Estimates, from a fitted model

For each compound: ML-estimated volume per atom [Å³/atom]; ML-estimated Debye temperature [K]
CdSeO4, 13.36 308
Ni4P3, 12.11 444
Fe3Cu3MoF12, 12.77 320
Rb2Fe3SbO8, 14.63 379
ClGeN, 19.30 299
Cu3MgO12Ti4, 9.86 616
BaNiGe2O6 (space group Cmcm), 13.68 382
Eu3Si2Ag2Se8, 25.6 193
GdLaSe3 (space group Cmcm), 26.7 227
GeB2Cl2O3, 15.57 335
Cs11As5S2, 40.9 114
Ho6Sb4S9, 23.8 242
NdNbZn2Cu2O8 (space group P4/mmm), 11.69 422
In2Au2H16C4O7N2, 10.50 241
TlZnCl3, 26.8 154
Hf5AuS4Cl4 (space group C2/m), 20.9 218
SnGe3Pd3Se10, 24.6 178
Sr0.995Eu0.005H0.27F1.73, 16.14 361
Fe2S12C9, 21.8 224
CoP4H5C5, 14.02 248
Tb4Ti4V5O22, 11.41 513
Ba2Pd (space group R-3m), 42.3 114
Tm2Ge3Pd, 19.59 271
Tb3CdGeAs5, 22.9 264